amorphous Si39Ta37La24 oxide was studied in ML-r2SCAN+rVV10 (remark: a learned potential made the glass), where its ΔE_f equals -3.19 eV/atom.
Within ML-r2SCAN+rVV10, glassy Se40As35Ge25 (remark: a learned potential made the glass) is found to have a ΔE_f of -0.06 eV/atom.
Within ML-r2SCAN+rVV10, glassy Sc2O3-TeO2 (molar ratio 47.1:52.9) (remark: a learned potential made the glass) is found to have a ΔE_f of -2.70 eV/atom.
Within ML-r2SCAN+rVV10, glassy Zn42P23N23H12 (2.523 g/cc) (remark: a learned potential made the glass) is found to have a ΔE_f of -0.22 eV/atom.
glassy Ta2O5-La2O3 (molar ratio 94:6) was studied in ML-r2SCAN+rVV10 (remark: a learned potential made the glass), where its ΔE_f equals -3.08 eV/atom.
amorphous Zn45Ga36Ir10In9 oxide was studied in ML-r2SCAN+rVV10 (remark: a learned potential made the glass), where its ΔE_f equals -1.80 eV/atom.
Within ML-r2SCAN+rVV10, glassy Ga2O3-Ta2O5-SiO2 (molar ratio 53.6:28.2:18.2) (remark: a learned potential made the glass) is found to have a ΔE_f of -2.46 eV/atom.
amorphous Ta53Al26Ag21 oxide was studied in ML-r2SCAN+rVV10 (remark: a learned potential made the glass), where its ΔE_f equals -2.81 eV/atom.
amorphous Fe74B14P7Ta5 was studied in ML-DFT (r2SCAN) (remark: a learned potential made the glass), where its ΔE_f equals -0.01 eV/atom.
Within ML-r2SCAN+rVV10, glassy As40Te40S12W8 (remark: a learned potential made the glass) is found to have a ΔE_f of 0.02 eV/atom.
amorphous Ta56Sr28Y10Zn6 oxide was studied in ML-r2SCAN+rVV10 (remark: a learned potential made the glass), where its ΔE_f equals -3.19 eV/atom.
Within ML-r2SCAN+rVV10, glassy Si0.58Y0.34Hf0.08O0.68N0.77 (remark: a learned potential made the glass) is found to have a ΔE_f of -2.30 eV/atom.
Within ML-r2SCAN+rVV10, amorphous Sn60Zn18Ga17Al5 oxide (remark: a learned potential made the glass) is found to have a ΔE_f of -1.83 eV/atom.
glassy As45Ge26Te15S14 was studied in ML-r2SCAN+rVV10 (remark: a learned potential made the glass), where its ΔE_f equals 0.03 eV/atom.
Within ML-r2SCAN+rVV10, glassy Hf0.92Al0.08O1.31N0.44 (remark: a learned potential made the glass) is found to have a ΔE_f of -3.16 eV/atom.
Within ML-r2SCAN+rVV10, glassy In2O3-ZnO-HfO2 (molar ratio 39.9:30.8:29.4) (remark: a learned potential made the glass) is found to have a ΔE_f of -2.20 eV/atom.